Within ML-r²SCAN, MoZn2 [No. 63] is found to have a real permittivity ε′ at 633 nm of 9.0.

TmMo6S8 [No. 148] was studied in ML-r²SCAN, where its real permittivity ε′ at 633 nm equals 19.9.

Within ML-r²SCAN, La2Ir4InAs3 [No. 115] is found to have a real permittivity ε′ at 633 nm of 5.3.

Within ML-r²SCAN, Sr2CuAu6Al [C2/m] is found to have a real permittivity ε′ at 633 nm of -7.7.

FeNiPt2 [No. 123] was studied in ML-r²SCAN, where its real permittivity ε′ at 633 nm equals -5.0.

ZrCu4N3 [No. 123] was studied in ML-r²SCAN, where its real permittivity ε′ at 633 nm equals 5.6.

CaPu4Rh3 [No. 127] was studied in ML-r²SCAN, where its real permittivity ε′ at 633 nm equals -0.7.

Mn2Co2Pd2GaAl [No. 115] was studied in ML-r²SCAN, where its real permittivity ε′ at 633 nm equals 4.4.

SrPdSn2 [No. 65] was studied in ML-r²SCAN, where its real permittivity ε′ at 633 nm equals -1.3.

Within ML-r²SCAN, TiZr4Ge3 [No. 194] is found to have a real permittivity ε′ at 633 nm of 3.6.

Y2SnGa [No. 123] was studied in ML-r²SCAN, where its real permittivity ε′ at 633 nm equals 0.6.

Ti3LaNb [No. 221] was studied in ML-r²SCAN, where its real permittivity ε′ at 633 nm equals -1.6.

Ag2In8Sn [No. 2] was studied in ML-r²SCAN, where its real permittivity ε′ at 633 nm equals -32.5.

Within ML-r²SCAN, Pd2HgPb [No. 225] is found to have a real permittivity ε′ at 633 nm of 0.4.

Pt2SbMg3 [No. 164] was studied in ML-r²SCAN, where its real permittivity ε′ at 633 nm equals -5.7.

Within ML-r²SCAN, MgNiRh4 [Cmcm] is found to have a real permittivity ε′ at 633 nm of -19.8.